Surrogate-model predictions

At the surrogate r2SCAN+rVV10 level, PdGe (101) with a Ta3B2 (111) overlayer shows a work per unit area to separate the interface into two free surfaces of 3.5 J m⁻².
At the surrogate r2SCAN+rVV10 level, P42/mnm IrO2(100) on R-3c InF3(0001) (remark: this method failed a lab check: work of separation) shows a work per unit area to separate the interface into two free surfaces of 0.8 J m⁻².
According to surrogate r2SCAN+rVV10, KO (111) with a Sm (0001) overlayer (remark: this method failed a lab check: work of separation) has a work per unit area to separate the interface into two free surfaces of 0.4 J m⁻².
At the surrogate r2SCAN+rVV10 level, NdB3O6 (10-1) with a Pd3Sn (100) overlayer (remark: this method failed a lab check: work of separation) shows a work per unit area to separate the interface into two free surfaces of 0.9 J m⁻².
At the surrogate r2SCAN+rVV10 level, MgF2 (110) with a Ti (0001) overlayer (remark: this method failed a lab check: work of separation) shows a work per unit area to separate the interface into two free surfaces of 1.1 J m⁻².
At the surrogate r2SCAN+rVV10 level, Ti(0001) on ThO2(111) (fluorite structure) (remark: this method failed a lab check: a work of adhesion's change between two substrates) shows a reversible work per unit area to separate the interface into two free surfaces of 1.9 J m⁻².
At the surrogate r2SCAN+rVV10 level, Cu2ZnSiTe4 (110) with a Fe (110) overlayer (remark: this method failed a lab check: work of separation) shows a work per unit area to separate the interface into two free surfaces of 1.2 J m⁻².
At the surrogate r2SCAN+rVV10 level, VTc (111) with a TiC (100) overlayer shows a work per unit area to separate the interface into two free surfaces of 3.3 J m⁻².
At the surrogate r2SCAN+rVV10 level, K2MgH4 (001) with a TiSi2 (010) [Fddd] overlayer (remark: this method failed a lab check: work of separation) shows a work per unit area to separate the interface into two free surfaces of 0.7 J m⁻².
At the surrogate r2SCAN+rVV10 level, Fm-3m Rh2P(110) on P-4m2 AlGaAs2(112) [zincblende (110)] (remark: this method failed a lab check: work of separation) shows a work per unit area to separate the interface into two free surfaces of 2.2 J m⁻².
At the surrogate r2SCAN+rVV10 level, P21/m TaSe3(10-1) on P42/nmc HfO2(101) (remark: this method failed a lab check: work of separation) shows a work per unit area to separate the interface into two free surfaces of 0.3 J m⁻².
At the surrogate r2SCAN+rVV10 level, Pm-3n W(110) on Pm-3m LuMg(110) shows a work per unit area to separate the interface into two free surfaces of 3.7 J m⁻².
At the surrogate r2SCAN+rVV10 level, Pt3Te4 (0001) with an Ag (110) overlayer shows a work per unit area to separate the interface into two free surfaces of 1.1 J m⁻².
According to surrogate r2SCAN+rVV10, BaPd (111) with a HfSiS (001) overlayer has a work per unit area to separate the interface into two free surfaces of 1 J m⁻².
According to surrogate r2SCAN+rVV10, Ni3Sn4 (100) with a Ni3B (011) overlayer has a work per unit area to separate the interface into two free surfaces of 4.1 J m⁻².
At the surrogate r2SCAN+rVV10 level, Al (111) with a Mo3Te4 (10-11) overlayer shows a work per unit area to separate the interface into two free surfaces of 0.9 J m⁻².
At the surrogate r2SCAN+rVV10 level, BaSb2O6 (10-11) with a PrHg (110) overlayer (remark: this method failed a lab check: work of separation) shows a work per unit area to separate the interface into two free surfaces of 2.6 J m⁻².
According to surrogate r2SCAN+rVV10, MnTiO3 (0001) with a Ni2In3 (10-10) overlayer (remark: this method failed a lab check: work of separation) has a work per unit area to separate the interface into two free surfaces of 1.4 J m⁻².
According to surrogate r2SCAN+rVV10, P63/mmc Mg(0001) on Cmce CoGe2(110) has a work per unit area to separate the interface into two free surfaces of 1.9 J m⁻².
At the surrogate r2SCAN+rVV10 level, R-3c Ti2O3(01-12) on Cmcm ZrSi(001) shows a work per unit area to separate the interface into two free surfaces of 2.2 J m⁻².
According to surrogate r2SCAN+rVV10, LiCoO2 (0001) with an AlF3 (01-12) overlayer has a work per unit area to separate the interface into two free surfaces of 0.7 J m⁻².
According to surrogate r2SCAN+rVV10, Ag (001) on a RhSi (110) (FeSi structure) substrate (remark: this method has passed no lab check, and failed one on pairs that react) has a reversible work per unit area to separate the interface into two free surfaces of 2.1 J m⁻².
According to surrogate r2SCAN+rVV10, Cs2Se3 (110) with a SrMg2Bi2 (0001) overlayer has a work per unit area to separate the interface into two free surfaces of 0.4 J m⁻².
According to surrogate r2SCAN+rVV10, Co(0001) on Ni2B(101) (CuAl2 structure) (remark: this method has passed no lab check, and failed one on pairs that react) has a reversible work per unit area to separate the interface into two free surfaces of 4.1 J m⁻².